ML estimates for possibly hypothetical materials:

formula  symmetry  theory  predicted energy gap [eV]
RbKGe3  Fmmm  ML-G0W0 with spin-orbit coupling  1.14